# Properties predicted by machine learning for real and hypothetical materials (not first-principles results)

When Pm-3m CoGa (110) grown on P21/c TaON (111) is calculated with ML-r2SCAN+rVV10 (remark: this method failed a lab check), the work of separation is 1.52 J/m^2. When Pm-3m RuAl(110) on P63/mmc SrIn2P2(10-10) is calculated with ML-r2SCAN+rVV10 (remark: this method failed a lab check), the work of separation is 1.59 J/m^2. We ran ML-r2SCAN+rVV10 on Fm-3m CoSi2 (111) grown on Imma SiB3 (010) (remark: this method failed a lab check) and found that its work of separation is 2.86 J/m^2. When F-43m LiAlGe (110) grown on P3121 GeO2 (10-11) is calculated with ML-r2SCAN+rVV10 (remark: this method failed a lab check), the work of separation is 1.97 J/m^2.